These calculated values have been blurred a little, so none is exact.

The approximate r2SCAN+rVV10 with HSE06 band edges value of the ΔE_c (BaBiO₃ relative to SiC) for BaBiO₃(111) (C2/m) on a SiC(110) (F-43m) substrate is about -0.9 eV.
Approximate r2SCAN with HSE06 band edges puts the Schottky barrier height for holes for the InGaP₂(110)–V₄As₃ interface (remark: this method failed its lab check) at about 0.6 eV.
Approximate DFT (r2SCAN) upper limit of the migration energy for three-dimensional diffusion for diffusion of interstitial argon in corundum Al₂O₃ (neutral charge state) (remark: The lowest form's or the saddle's largest moves, in the smaller cell and then in HSE06, add up to over 0.8 Å, so HSE06's value is less sure): 2.42 eV.
The approximate hybrid DFT (HSE06) prediction for the interface segregation energy E_seg with respect to bulk Si of an interfacial Pb_Ge or Pb_Si defect in the Ge/Si(001) heterostructure (incorporated dose: 1.69x10^14 at/cm2) is about -0.1 eV.
What does approximate hybrid DFT (HSE06) give for the migration barrier for 3D percolation of diffusion of interstitial nitrogen in diamond-cubic C (neutral charge state, unpaired electrons: 1)? about 1.7 eV.
Property: bulk-to-interface segregation energy ΔE_seg (AlAs bulk reference); system: bismuth substituted for arsenic at the interface of AlAs grown on GaAs(001) (incorporated dose: 0.78x10^14 at/cm2); approximate DFT (r2SCAN) value: -0.3 eV.
We consider the Ge/Si(110) interface, for which the approximate DFT (r2SCAN) ΔE_v (Ge relative to Si) is 0.82 eV.
In the approximate DFT (r2SCAN) description of P dissolved in Pd at 400 K, the E_seg,min is about -1.59 eV.
Here the ΔE_v (Al₀.₄₃₇₅Ga₀.₅₆₂₅As₀.₂₅P₀.₇₅ relative to Al₀.₉₃₇₅Ga₀.₀₆₂₅P) for the Al₀.₄₃₇₅Ga₀.₅₆₂₅As₀.₂₅P₀.₇₅/Ga₀.₀₆₂₅Al₀.₉₃₇₅P heterojunction grown on In₀.₃₁₂₅Ga₀.₆₈₇₅P(001) is given by approximate HSE06 + spin-orbit coupling as about 0.35 eV.
Using approximate r2SCAN (VASP, on a learned potential's structure, coarse mesh, grain ang: 16, relaxed ang: 12), we find that the GB segregation energy E_seg per defect for a Σ7 (123) boundary in tungsten with hydrogen occupying interstitial position 2 is -1.0 eV.
In the case of MoTe₂(0001) (P6₃/mmc) on a Ca₄P₂O(001) (I4/mmm) substrate, the ΔE_v (MoTe₂ relative to Ca₄P₂O) from approximate r2SCAN+rVV10 with HSE06 band edges is about -0.67 eV.
